Output of a DFT surrogate for known or invented materials:

cubic Ag2MoO4 (111)/tetragonal FeGa3 (001) junction
functional: ML-r²SCAN+rVV10 with HSE06 band edges
band offset VBM(film) − VBM(substrate): -1.4 eV

NiSi2 on α-Ga2O3(0001)
functional: ML-r²SCAN with HSE06 band edges
remark: this method failed a lab check
barrier height ΦBn: 0.6 eV

Y4AlIrF18 in No. 156
functional: ML-r²SCAN and HSE06
electronic dielectric constant: 2.2

SrPtIn in Pnma, neutral Pt vacancy, Pt-rich
functional: ML-r²SCAN
defect formation enthalpy ΔHf: 2.0 eV

Tl (0001)/Sr-terminated orthorhombic perovskite-type SrHfO3 (101)
functional: ML-r²SCAN+rVV10
remark: this method failed a lab check
interface separation energy: 0.6 J m⁻²

Mg3Rh3Al8 in No. 92
functional: ML-r²SCAN
estimated energy band gap: 0.0 eV

NaF2 in I4/mcm
functional: ML-HSE06
estimated energy band gap: 4.1 eV

Mo3Sc/a-Al2O3
functional: ML-r²SCAN
remark: a learned potential made the glass; this method failed a lab check
WF_eff: 3.6 eV

HfSc3Sb2As2 in No. 156
functional: ML-r²SCAN
shear elastic modulus: 53 GPa

Na (110)/matlockite-type BiOCl (001)
functional: ML-r²SCAN+rVV10 with HSE06 band edges
barrier height ΦBn: -0.4 eV

P8H12Cl2O4 in No. 14, Va_Cl defect
functional: ML-r²SCAN+rVV10 with HSE06 band edges
remark: further charges may be stable
(0/1-) defect level above the top of the valence band: 3.9 eV

neodymium oxide in No. 12
functional: ML-HSE06
electronic dielectric constant: 4.1

Mg6AgSn5 in No. 119
functional: ML-r²SCAN+rVV10
estimated energy band gap: 0.0 eV

cubic ScPd3 (100) deposited on cubic ScAl3 (100), lattice match 2
functional: ML-r²SCAN+rVV10
remark: this method failed a lab check
work of separation per unit area: 4.3 J m⁻²

crystalline Ti3MoC4/a-Al2O3
functional: ML-r²SCAN
remark: a learned potential made the glass; this method failed a lab check
WF_eff: 4.2 eV

amorphous Co28Fe42Ta23Ga7 alloy
functional: ML-r²SCAN
remark: a learned potential made the glass; the modulus is about 15% above a fully relaxed glass's
Young's modulus: 153 GPa

NaZnSbHCl9 in No. 4, (102) facet, from the bulk band edges
functional: ML-HSE06
ionisation energy: 8.6 eV

hexagonal Zn (0001) contact on rhombohedral NaRhO2 (0001)
functional: ML-r²SCAN+rVV10 with HSE06 band edges
remark: this method failed a lab check
barrier height ΦBn: 2.2 eV

lanthanum niobate in No. 13
functional: ML-r²SCAN
hole mass: 2.3 m₀

RuOsTe4 in No. 18
functional: ML-r²SCAN+rVV10
hole mass: 0.7 m₀

monoclinic Ta2Se3 (10-1) contact on orthorhombic LaOS (110)
functional: ML-r²SCAN+rVV10 with HSE06 band edges
remark: this method failed a lab check
barrier height ΦBn: 2.3 eV

La2Si3Mo3Pd2 in No. 139, (110) facet
functional: ML-r²SCAN
r²SCAN adsorption energy of CO: -2.5 eV

InTaTe2S2 in No. 5, (100) facet, from the bulk band edges
functional: ML-r²SCAN+rVV10
ionisation energy: 5.5 eV

Pm-3m ScAl3(100) on I-42d ZnSnSb2(110)
functional: ML-r²SCAN+rVV10
remark: this method failed a lab check
work of separation per unit area: 1.4 J m⁻²